Surrogate-model predictions for real and hypothetical materials (not first-principles results)

We ran ML-r2SCAN+rVV10 on K$_{2}$NaZn$_{4}$SnAs$_{5}$ (No. 2) and found that its isotope-pure κ$_{ph}$ at T = 300 K, averaged over directions (BTE, r2SCAN) is 1.26 W m⁻¹ K⁻¹.